Values estimated by a neural network for known or invented materials (not simulated directly):

compound, functional, result
MoP–SiGe(001) interface, ML-r2SCAN, interface energy 1.42 J/m²
MgAl₂Se₄ spinel(111) slab, ML-r2SCAN, ionization potential 5.28 eV